Q: What does ML-r2SCAN with HSE06 band edges give for antisite bismuth on the aluminum sublattice in AlBi3O6 (space group R-3) (in the growth environment that most promotes this defect) (remark: further charges may be stable)?
A: The formation energy in the 0 charge state with the Fermi level at the valence band maximum is 1.22 eV.

Q: What does ML-r2SCAN with HSE06 band edges give for the point defect Cl_O in rhombohedral KErO2 (space group R-3m) (under the most favorable growth conditions for the defect) (remark: further charges may be stable)?
A: The formation energy in the 0 charge state with the Fermi level at the valence band maximum is 4.39 eV.

Q: What does ML-r2SCAN with HSE06 band edges give for the point defect Br_O in cubic PbO (lead(II) oxide) (space group Fm-3m) (under the most favorable growth conditions for the defect) (remark: further charges may be stable)?
A: The formation energy in the 0 charge state with the Fermi level at the valence band maximum is 2.65 eV.

Task: estimate the ML-r2SCAN with HSE06 band edges result for the point defect N_O in tetragonal LaZnAsO (space group P4/nmm) (under the most favorable growth conditions for the defect) (remark: further charges may be stable).
Answer: formation energy in the 0 charge state with the Fermi level at the valence band maximum 1.22 eV

Q: What does ML-r2SCAN with HSE06 band edges give for the point defect N_O in tetragonal Ba2HfO4 (space group I4/mmm) (under the most favorable growth conditions for the defect) (remark: further charges may be stable)?
A: The formation energy in the 0 charge state with the Fermi level at the valence band maximum is 1.63 eV.

Q: What does ML-r2SCAN with HSE06 band edges give for the point defect S_i in orthorhombic HgZnS2 (space group Pmc21) (under the most favorable growth conditions for the defect) (remark: further charges may be stable)?
A: The formation energy in the 0 charge state with the Fermi level at the valence band maximum is 1.43 eV.

Q: What does ML-r2SCAN with HSE06 band edges give for As on Ba's site in BaAsO2Cl (space group Cmcm) (in the growth that favours it most) (remark: further charges may be stable)?
A: The formation energy in the 0 charge state with the Fermi level at the valence band maximum is 1.85 eV.

Q: What does ML-r2SCAN with HSE06 band edges give for the point defect Ag_Zn in tetragonal AgZn2GaSe4 (space group I-42m) (under the most favorable growth conditions for the defect) (remark: further charges may be stable)?
A: The formation energy in the 0 charge state with the Fermi level at the valence band maximum is 0.66 eV.